Surrogate-model predictions

- monoclinic HfO2, nearest-neighbour pair of Sc on the Hf sublattice and one B atom in place of a host Hf atom: ML-HSE06 E_B (neutral) 1.1 eV
- silicon, Ge on Si's site next to a vacancy of Si: ML-estimated HSE06 E_B (neutral) 0.43 eV
- β-Ga2O3, extra, interstitial Co atom beside Y on the Ga site: estimated HSE06 neutral binding energy 0.05 eV
- wurtzite AlN, interstitial Al beside Zr on the Al site: ML-predicted HSE06 pair binding energy at total charge +4 -1.22 eV
- zinc-blende AlAs, nearest-neighbour pair of S on the As sublattice and a single Al vacancy: ML-HSE06 binding energy for all-neutral constituents 2.44 eV
- quartz-type GeO2, Fe at a site normally held by Ge immediately neighbouring one Y atom in place of a host Ge atom: ML-HSE06 E_B (neutral) 1 eV
- bixbyite In2O3, Fe_In-Se_O pair: surrogate HSE06 stabilization energy of the pair in Fe_In(+1) + Se_O(+2) → Fe_In–Se_O(+3) 1.1 eV
- sapphire (Al2O3), H_i interstitial beside substitutional Se on the O sublattice: ML-HSE06 binding energy for Se_O(+1) + H_i(+1) → Se_O–H_i(+2) -0.05 eV
- A-type La2O3, 1NN complex of one N atom in place of a host O atom with substitutional Ti on the La site: ML-HSE06 binding energy (positive if they attract) (N_O(-1) + Ti_La(+1) → N_O–Ti_La(0)) 0.56 eV
- bixbyite Y2O3, Zr occupying one Y site as a nearest neighbour of the Ti-on-Y substitution: ML-HSE06 complex binding energy, Ti_Y(-1) + Zr_Y(-1) → Ti_Y–Zr_Y(-2) 0.07 eV
- zinc-blende CdTe, complex of the Ga_Te substitutional defect and Ti occupying one Cd site at nearest-neighbour separation: ML-HSE06 binding energy (positive if they attract) (Ga_Te(-1) + Ti_Cd(+2) → Ga_Te–Ti_Cd(+1)) 1.04 eV
- monoclinic ZrO2, Ca at a site normally held by Zr and one S atom in place of a host O atom on neighbouring sites: ML-estimated HSE06 binding energy (positive if they attract) (Ca_Zr(0) + S_O(+4) → Ca_Zr–S_O(+4)) 2.81 eV
- α-SnO, antimony atom occupying a tin site next to substitutional tantalum on the tin sublattice: estimated HSE06 binding energy (attraction positive) for Sb_Sn(+1) + Ta_Sn(+1) → Sb_Sn–Ta_Sn(+2) -0.16 eV
- Hf0.5Zr0.5O2 in hafnia's polar orthorhombic form, with Hf and Zr in alternate (001) planes, vacant O site with Br at a site normally held by O as its nearest neighbour: ML-estimated HSE06 defect-pair binding energy for Br_O(-1) + v_O(-2) → Br_O–v_O(-3) 0.91 eV
- BN (space group F-43m), Ga replacing a N atom paired with an O atom occupying a N site: estimated HSE06 neutral-state association energy 3.44 eV
- 2H-MoS2 (space group P63/mmc), Mo_S-Ta_Mo complex: ML-estimated HSE06 binding energy of the neutral pair 1.11 eV
- zinc-blende GaAs (space group F-43m), P on the Ga sublattice as a nearest neighbour of O at a site normally held by As: estimated HSE06 stabilization energy of the pair in O_As(-1) + P_Ga(0) → O_As–P_Ga(-1) 1.31 eV
- cuprite Cu2O, nearest-neighbor pair of a K_i interstitial and Ga at a Cu site: surrogate HSE06 binding energy of the complex formed via Ga_Cu(0) + K_i(+1) → Ga_Cu–K_i(+1) 0.1 eV
- hafnon, HfSiO4, Sr_Si-V_Hf complex: ML-estimated HSE06 binding energy of the pair in charge state -3 2.52 eV
- wurtzite GaN (space group P63mc), I on N's site next to O on N's site: ML-HSE06 complex binding energy with E_F at the valence band's top -0.67 eV
- zinc-blende GaP, Be_Ga-O_P pair: ML-estimated HSE06 binding energy in the neutral charge state 2.29 eV
- zinc-blende InP, single As atom replacing In in the first coordination shell of the P-on-In substitution: ML-predicted HSE06 binding energy (positive if they attract) (As_In(0) + P_In(+2) → As_In–P_In(+2)) 0.53 eV
- ZnTe (space group F-43m), vanadium interstitial adjacent to a sodium interstitial: ML-estimated hybrid DFT (HSE06) pairing energy (> 0 is attractive) for neutral defects 0.69 eV
- 4H-SiC, vacancy on the C sublattice with interstitial F as its nearest neighbour: ML-HSE06 pair binding energy for a Fermi level at the valence band's top 1.88 eV